Estimates for ideal, clean interfaces

Cmcm YGe (010)/Cmcm NbB (001) interface
functional: ML-r2SCAN+rVV10
W_sep: 3.21 J/m2

P6_222 CrSi2 (10-10)/Fm-3m ZrO2 (110) interface
functional: ML-r2SCAN+rVV10
W_sep: 1.99 J/m2

Pm-3m TiTc (110)/Fm-3m HfO2 (110) interface
functional: ML-r2SCAN+rVV10
remark: this method failed a lab check: work of separation
W_sep: 2.15 J/m2

Cmcm AgCuS (010)/I4_1/amd ThCl4 (100) interface
functional: ML-r2SCAN+rVV10
W_sep: 0.45 J/m2

Pnma LaRhO3 (001)/R-3m Ba3Nb2O8 (01-12) interface
functional: ML-r2SCAN+rVV10
W_sep: 1.36 J/m2

P6_3/mcm Ti5Si3 (10-11)/P-3m1 Ta2C (01-11) interface
functional: ML-r2SCAN+rVV10
W_sep: 3.79 J/m2

Fd-3m ZnRh2O4 (110)/F-43m AlSb (110) interface
functional: ML-r2SCAN+rVV10
W_sep: 2.56 J/m2

I4/mmm Sr4As2O(001) on Fddd InOF(011)
functional: ML-r2SCAN+rVV10
W_sep: 1.6 J/m2

Ca(111) on Si-ended CoSi(111) (FeSi structure)
functional: ML-r2SCAN+rVV10
remark: this method has passed no lab check, and failed one on pairs that react
W_sep: 2.61 J/m2

Sb (0001) on top of MoB (112)
functional: ML-r2SCAN+rVV10
remark: this method has passed no lab check, and failed one on pairs that react
W_sep: 1.25 J/m2

Pm-3m Ni3Si (100)/C2/m TaAs2 (20-1) interface
functional: ML-r2SCAN+rVV10
W_sep: 3.57 J/m2

P2_1/c As2S3 (010)/F-43m InP (110) interface
functional: ML-r2SCAN+rVV10
W_sep: 0.38 J/m2

Fm-3m Ni(100) on P21/m Nb2Se3(10-1)
functional: ML-r2SCAN+rVV10
W_sep: 1.92 J/m2

Pm-3m LuMg (110)/Fd-3m LaRh2 (100) interface
functional: ML-r2SCAN+rVV10
W_sep: 3.3 J/m2

P6_3/mmc Nb2AlC (10-10)/Im-3m Li (110) interface
functional: ML-r2SCAN+rVV10
W_sep: 1.6 J/m2

Pm-3n Nb3Au (100)/Pm-3m TiIr3 (110) interface
functional: ML-r2SCAN+rVV10
W_sep: 5.76 J/m2

Fm-3m ScSe(100) on P42/nmc HgI2(001)
functional: ML-r2SCAN+rVV10
remark: this method failed a lab check: work of separation
W_sep: 0.84 J/m2

C2/m NbAs2 (20-1)/P6_3/m Nb3S4 (11-20) interface
functional: ML-r2SCAN+rVV10
W_sep: 1.03 J/m2

I4/mcm Hf2Ge (112)/R-3m MgB9N (0001) interface
functional: ML-r2SCAN+rVV10
remark: this method failed a lab check: work of separation
W_sep: 3.93 J/m2

Pm-3m NiAl(110) on I4/mcm Nb5Si3(110)
functional: ML-r2SCAN+rVV10
W_sep: 3.56 J/m2

Im-3m Fe(110) on I-4 Ti3Ge(110)
functional: ML-r2SCAN+rVV10
W_sep: 4.07 J/m2

P4/mmm SrNb4O6(001) on Pm-3m Pd3Sn(100)
functional: ML-r2SCAN+rVV10
W_sep: 1.92 J/m2

P63/mmc Tm(10-10) on Fd-3m LaNi2(111)
functional: ML-r2SCAN+rVV10
W_sep: 2.48 J/m2

Pm-3n Nb3Te (110)/P-4m2 Si3Ge (112) [diamond structure (110)] interface
functional: ML-r2SCAN+rVV10
remark: this method failed a lab check: work of separation
W_sep: 4.59 J/m2

Fm-3m PbS(111) on Fm-3m AgBr(111)
functional: ML-r2SCAN+rVV10
W_sep: 0.92 J/m2

Pm-3m TmTl(111) on P63/mmc Hf2S(10-10)
functional: ML-r2SCAN+rVV10
W_sep: 1.98 J/m2

P4/nmm LaCuOS (102)/Fd-3m Ge (100) interface
functional: ML-r2SCAN+rVV10
W_sep: 1.03 J/m2

R-3c InBO3 (10-11)/Cmcm CsCuO (100) interface
functional: ML-r2SCAN+rVV10
W_sep: 1.31 J/m2

R-3m LaCuO2 (01-12)/P6_3mc ZnS (10-10) interface
functional: ML-r2SCAN+rVV10
W_sep: 0.81 J/m2

P4/nmm LaOF (101)/P-3m1 MgI2 (0001) interface
functional: ML-r2SCAN+rVV10
W_sep: 0.31 J/m2

P4_2/mnm TiO2 (101)/P-3m1 CaMg2Sb2 (10-11) interface
functional: ML-r2SCAN+rVV10
W_sep: 0.93 J/m2

P63/m Ti3Se4(10-10) on Pnma TiSi(110)
functional: ML-r2SCAN+rVV10
W_sep: 1.71 J/m2